Estimated by a model fitted to DFT

With ML-HSE06, we obtain for N on the Si site paired with a K atom at an interstitial site in 4H-SiC a complex binding energy, N_Si(-1) + K_i(+1) → N_Si–K_i(0) of 1.62 eV.
Calculations on a complex of a Sc_Si substitution and a Mn interstitial in diamond cubic Si [Fd-3m] with ML-estimated HSE06 yield a reaction energy gain for Sc_Si(-1) + Mn_i(+2) → Sc_Si–Mn_i(+1) of 1.44 eV.
With ML-predicted HSE06, we obtain for Sn substituting for Al as a nearest neighbour of Na at an interstitial site in corundum (Al2O3) a pair binding energy at total charge -2 of 1.19 eV.
Calculations on the Lu_Ga-Si_As pair in zinc-blende GaAs with estimated HSE06 yield an energy gain upon Lu_Ga(0) + Si_As(-1) + h⁺ → Lu_Ga–Si_As(0) of 0.09 eV.
With ML-predicted HSE06, we obtain for the Sb-on-Si substitution and the Mg_Si substitutional defect side by side in α-quartz SiO2 a binding energy with the Fermi level at mid-gap of 2.34 eV.
Calculations on the nearest-neighbour configuration of substitutional Mg on the Ga site and the Sr_Ga substitutional defect in wurtzite GaN [P63mc] with ML-HSE06 yield a pair binding energy at total charge 0 of 0.73 eV.
Calculations on Be on Zn's site next to Mg on Ga's site in crystalline InGaZnO4, with Ga and Zn ordered in rows with estimated HSE06 yield a binding energy for Be_Zn(0) + Mg_Ga(-1) → Be_Zn–Mg_Ga(-1) of 0.06 eV.
Calculations on Nb on Ge's site next to S on O's site in α-quartz GeO2 with estimated HSE06 yield a binding energy (positive if they attract) (Nb_Ge(0) + S_O(0) + e⁻ → Nb_Ge–S_O(-1)) of 0.42 eV.
Calculations on Hf at a site normally held by Ga adjacent to substitutional Sb on the Ga site in zinc-blende GaP with estimated HSE06 yield a binding energy (positive if they attract) (Hf_Ga(+1) + Sb_Ga(0) → Hf_Ga–Sb_Ga(+1)) of 0.24 eV.
With ML-estimated HSE06, we obtain for the Al_B-Na_i pair in hexagonal BN a binding energy (positive if they attract) (Al_B(0) + Na_i(-1) → Al_B–Na_i(-1)) of 3.09 eV.
With surrogate HSE06, we obtain for a single Cr interstitial and an interstitial Cu atom side by side in monoclinic HfO2 an energy gain upon Cr_i(-1) + Cu_i(-1) → Cr_i–Cu_i(-2) of 0.5 eV.
With ML-estimated HSE06, we obtain for one Sc atom in place of a host Al atom as a nearest neighbour of the La-on-Al substitution in wurtzite AlN a binding energy (positive if they attract) (La_Al(+2) + Sc_Al(0) → La_Al–Sc_Al(+2)) of 0.07 eV.
With ML-predicted HSE06, we obtain for O on In's site next to interstitial K in bixbyite In2O3 [Ia-3] a defect-pair binding energy for O_In(0) + K_i(+1) → O_In–K_i(+1) of 0.99 eV.
Calculations on the Sn_In substitutional defect as a nearest neighbour of the Nb_Ga substitutional defect in CuAu-I ordered InGaAs2 [P-4m2] (an ordered alloy) with ML-predicted HSE06 yield a binding energy of the neutral pair of 0.06 eV.
Calculations on Mg on Zr's site next to Mn on Zr's site in zircon, ZrSiO4 with ML-predicted HSE06 yield an association energy for Mg_Zr(0) + Mn_Zr(+1) → Mg_Zr–Mn_Zr(+1) of 0.46 eV.
Calculations on a nearest-neighbor pair of a Ni interstitial and interstitial Co in rutile TiO2 with surrogate HSE06 yield an association energy for Co_i(+3) + Ni_i(+2) → Co_i–Ni_i(+5) of -0.05 eV.